Approximate values from a learned model for materials that may not exist (not calculations).

With ML-r2SCAN, we obtain for Ti5Mg5Pt2 in C2/m an interband ε2 (0.5 eV) of 57.